Estimates only: a machine-learned model predicted what each named method would give, and no value below is a calculation or measurement. Some random noise has been added.

Entry for a Mn_Si-Fe_i pair in zinc-blende SiGe (#216, ordered mixed crystal): ML-HSE06 binding energy of the complex (neutral defects, positive = bound) = about 2.1 eV.
ML-HSE06 puts the total cluster binding energy for a single CAs2V defect in silicon (remark: all defects neutral) at 4.1 eV.
Evaluating the pair binding energy (isolated defects minus complex) for neutral defects for the gallium–barium complex (GaSi–BaGe) in zinc-blende Si₀.₅Ge₀.₅ (atomically ordered alloy) with ML-HSE06 gives 0.6 eV.
This section concerns an interstitial Mo atom bound to the SnV cluster in diamond-cubic germanium, whose interstitial trapping energy (energy before capture minus energy after, neutral charge states throughout) in ML-HSE06 is 2.8 eV.
Using ML-HSE06, we find that the neutral-interstitial binding energy for Si-I containing an extra Ni atom between lattice sites attached to a monovacancy with two Bi substituted in its first shell is 1.9 eV.
As for a dopant-vacancy complex of composition SiN3V in Ge, the total binding energy (energy released on assembling the neutral cluster from isolated neutral defects) with ML-HSE06 comes out at 4.8 eV.
Property: binding energy (positive if they attract) (between neutral defects); system: ruthenium on a lattice site next to gold in an interstitial position in germanium; ML-HSE06 value: 1.2 eV.
